# Properties predicted by machine learning for materials that may not exist (not calculations)

At the ML-r2SCAN+rVV10 with HSE06 band edges level, hexagonal CdSe(11-20)/LaTaO<sub>4</sub>(010) (P2/c) shows a valence band lineup (CdSe measured from LaTaO<sub>4</sub>) of 2.31 eV.
According to ML-r2SCAN+rVV10 with HSE06 band edges, P63mc ZnO(10-10) on Pnma LaAsTe(001) has a valence band lineup (ZnO measured from LaAsTe) of -2.57 eV.
According to ML-r2SCAN+rVV10 with HSE06 band edges, orthorhombic Sr<sub>2</sub>Ge(001)/tetragonal CuInSe<sub>2</sub>(110) has a valence band lineup (Sr<sub>2</sub>Ge measured from CuInSe<sub>2</sub>) of 0.64 eV.
At the ML-r2SCAN+rVV10 with HSE06 band edges level, Pbam Bi2Al4O9(001) on Pa-3 MgTe2(100) shows a valence band lineup (Bi<sub>2</sub>Al<sub>4</sub>O<sub>9</sub> measured from MgTe<sub>2</sub>) of -1.51 eV.
At the ML-r2SCAN+rVV10 with HSE06 band edges level, tetragonal BaTiO<sub>3</sub>(100)/orthorhombic LaAsTe(101) shows a valence band lineup (BaTiO<sub>3</sub> measured from LaAsTe) of -3.13 eV.
According to ML-r2SCAN+rVV10 with HSE06 band edges, rhombohedral KDyS<sub>2</sub>(0001)/cubic MgS(100) (remark: 4f levels left out) has a valence band lineup (KDyS<sub>2</sub> measured from MgS) of 3.27 eV.
At the ML-r2SCAN+rVV10 with HSE06 band edges level, cubic IrP<sub>3</sub>(110)/trigonal Li<sub>2</sub>CeP<sub>2</sub>(0001) shows a valence band lineup (IrP<sub>3</sub> measured from Li<sub>2</sub>CeP<sub>2</sub>) of 1.52 eV.
According to ML-r2SCAN+rVV10 with HSE06 band edges, half-Heusler NdPdBi(110)/cubic SrTiO<sub>3</sub>(110), coincidence cell 2 (remark: 4f levels left out) has a valence band lineup (NdPdBi measured from SrTiO<sub>3</sub>) of 3.38 eV.
According to ML-r2SCAN+rVV10 with HSE06 band edges, trigonal La<sub>2</sub>O<sub>3</sub>(0001)/trigonal SiO<sub>2</sub>(01-11) has a valence band lineup (La<sub>2</sub>O<sub>3</sub> measured from SiO<sub>2</sub>) of 1.76 eV.
At the ML-r2SCAN+rVV10 with HSE06 band edges level, monoclinic Cu<sub>2</sub>GeSe<sub>3</sub>(010)/tetragonal SnO<sub>2</sub>(100) shows a valence band lineup (Cu<sub>2</sub>GeSe<sub>3</sub> measured from SnO<sub>2</sub>) of 3.01 eV.
At the ML-r2SCAN+rVV10 with HSE06 band edges level, Pm-3m BaSnO3(110) on Pm-3m BaSnO3(110), fit 2 shows a valence band lineup (film measured from the substrate) of 0.07 eV.
According to ML-r2SCAN+rVV10 with HSE06 band edges, cubic NaCl(100)/hexagonal InGaO<sub>3</sub>(11-20) has a valence band lineup (NaCl measured from InGaO<sub>3</sub>) of -0.90 eV.
According to ML-r2SCAN+rVV10 with HSE06 band edges, cubic CaO(100)/NaErSe<sub>2</sub>(10-14) (R-3m) (remark: 4f levels left out) has a valence band lineup (CaO measured from NaErSe<sub>2</sub>) of -1.66 eV.
According to ML-r2SCAN+rVV10 with HSE06 band edges, P42/mnm ZnF2(101) on I-42m Cu2CdSiTe4(001) has a valence band lineup (ZnF<sub>2</sub> measured from Cu<sub>2</sub>CdSiTe<sub>4</sub>) of -4.59 eV.
According to ML-r2SCAN+rVV10 with HSE06 band edges, orthorhombic SrZrO<sub>3</sub>(001)/orthorhombic Te<sub>2</sub>SO<sub>7</sub>(010) has a valence band lineup (SrZrO<sub>3</sub> measured from Te<sub>2</sub>SO<sub>7</sub>) of 1.99 eV.
According to ML-r2SCAN+rVV10 with HSE06 band edges, orthorhombic LiB<sub>3</sub>O<sub>5</sub>(100)/rhombohedral CdCN<sub>2</sub>(01-12) has a valence band lineup (LiB<sub>3</sub>O<sub>5</sub> measured from CdCN<sub>2</sub>) of -2.95 eV.